Estimates, from a fitted model

For each compound: ML-estimated band gap [eV]; ML-estimated formation enthalpy [eV atom⁻¹]; ML-estimated zero-frequency dielectric constant; ML-estimated modulus of compression [GPa]; ML-estimated thermal conductivity λ [W/(m K)]
Ba5Ga4Te4Se7: 1.8 -1.47 11.3 34.7 0.68
Si<sub>0.07</sub>Cl<sub>0.93</sub>: 3.7 -0.55 3.41 7.0 1.22
Sm3B(SeO)3: 2.0 -2.73 16.5 75 1.86
H<sub>2</sub>NiBr<sub>4</sub>O<sub>12</sub>: 4.0 -0.28 6.3 24.8 1.60
Cs<sub>4</sub>Mn<sub>2</sub>Sb<sub>2</sub>Se<sub>7</sub>: 1.7 -0.94 10.1 17.0 0.65
MoO<sub>0.01</sub>Se<sub>1.99</sub>: 1.4 -0.80 13.8 45.5 28.1
Li<sub>0.75</sub>Cu<sub>0.25</sub>Cl: 4.6 -1.77 6.0 29.4 0.91
K<sub>2</sub>CaTa<sub>2</sub>O<sub>7</sub>: 4.0 -3.00 36.7 107 2.13
Na<sub>3</sub>Sm(AsS<sub>4</sub>)<sub>2</sub>: 2.2 -0.98 10.7 24.8 0.99
Cu6PS5I: 2.1 -0.32 9.4 71 0.93
EuHgGeS<sub>4</sub>: 2.3 -1.04 12.4 41.4 1.06
Pb<sub>0.75</sub>Eu<sub>0.25</sub>Se: 0.65 -0.94 92 51 1.02
CaNiSO: 1.3 -1.78 13.7 68 4.57
BaTi0.96Hf0.04O3: 3.2 -3.46 252 123 3.62
Rb<sub>2</sub>Ag<sub>3</sub>Sb<sub>3</sub>S<sub>7</sub>: 2.1 -0.51 18.3 21.8 0.51
EuS2 (C2/c): 1.7 -1.83 13.9 65 2.53
CeBiS<sub>2</sub>O<sub>0.41</sub>F<sub>0.59</sub>: 0.73 -1.98 51 73 0.86
Tl<sub>2</sub>Ge(AsS<sub>3</sub>)<sub>2</sub>: 2.0 -0.32 22.8 22.5 0.67
MgBr<sub>2</sub>O<sub>6</sub>: 5.5 -0.62 6.1 21.3 2.19
Cd<sub>0.85</sub>Hg<sub>0.15</sub>I<sub>2</sub>: 3.0 -0.64 9.1 16.6 0.54
Cd5Co3O8: 1.9 -1.29 17.9 152 4.43
Cu<sub>3</sub>As<sub>0.67</sub>Sb<sub>0.33</sub>S<sub>4</sub>: 1.1 -0.25 12.5 77 2.52
Rb2BeAl2Br8Cl2: 6.0 -1.69 4.95 11.3 0.51
Sr<sub>0.08</sub>Ca<sub>0.92</sub>Mn<sub>2</sub>Sb<sub>2</sub>: 0.8 -0.56 15.1 40.7 4.08